ML-DFT-PBEsol gives the (010) surface of PbAl2O4 (Pnma) an ionization potential of 5.2 eV.

ML-DFT-r2SCAN gives the (01-18) surface of cesium monofluorophosphate (R-3, no. 148) an ionization potential of 5.0 eV.